Learned estimates of DFT results for materials that may not exist:

| crystal | method | remark | work per unit area to separate the interface into two free surfaces [J/m²] |
|---|---|---|---|
| Ag(111) (Fm-3m)/Sr2NBr(10-14) (R-3m) | ML-r2SCAN+rVV10 | this method failed a lab check | 0.88 |
| TiN(100) (Fm-3m)/Ti3AlC(111) (Pm-3m) | ML-r2SCAN+rVV10 | this method failed a lab check | 3.03 |
| SiO2(001) (I-42d)/ZnAl2Te4(100) (I-4) | ML-r2SCAN+rVV10 | this method failed a lab check | 1.15 |
| RbH(100) (Fm-3m)/Zr3O(10-11) (R-3c) | ML-r2SCAN+rVV10 | this method failed a lab check | 1.24 |
| HfSe2(0001) (P-3m1)/Li3TaO4(001) (C2/c) | ML-r2SCAN+rVV10 | this method failed a lab check | 0.35 |
| PbCl2(100) (Pnma)/CdTe(110) (F-43m) | ML-r2SCAN+rVV10 | this method failed a lab check | 0.36 |
| Sc2O3(100) (Ia-3)/AlGaAs2(100) (P-4m2) [zincblende (110)] | ML-r2SCAN+rVV10 | this method failed a lab check | 1.36 |
| MgBr2(0001) (P-3m1)/ZrSiO4(100) (I4_1/amd) | ML-r2SCAN+rVV10 | this method failed a lab check | 0.25 |